Values estimated by a neural network for known or invented materials (not simulated directly).

[ML-DFT-r2SCAN] O9PdRuSr2Ti2 (No. 186), 300 K: isotopically pure κ_ph = 2.3 W/m·K